Rough figures, taken from calculations and perturbed at random.

The approximate DFT-HSE06 number for the metastable charge-state transition level (2-/3-) under the CBM of Al on Hf's site next to a vacancy of O in HfZrO4 (Pc, an ordered alloy) is about -0.03 eV.
The approximate DFT-r2SCAN data give the 3D migration energy barrier Em for migration of the F_O–V_O pair in tetragonal strontium titanium oxide (q = +3) (remark: The guest and the vacancy have formal charges of one sign, so they may repel, and be kept together only by the definition) as about 0.8 eV.
Our approximate DFT-HSE06 estimate of the binding energy Eb for Fermi energy at mid-gap (positive = bound) for a fluorine–nitrogen defect pair (FO–NO) in sinoite (disilicon dinitride oxide) is 0.60 eV.
When C on O's site next to C on O's site in monoclinic ZrO2 (P21/c) (remark: a level of C_O–C_O may be missing) is treated with approximate DFT-HSE06, the binding energy Eb for C_O^2- + C_O^3+ → (C_O–C_O)^+ (positive = bound) is about 4.85 eV.
If you need the metastable charge-state transition level (-/2-) referenced to the VBM for B on Mg's site next to N on O's site in MgO (Fm-3m), approximate DFT-HSE06 gives about 5.6 eV.
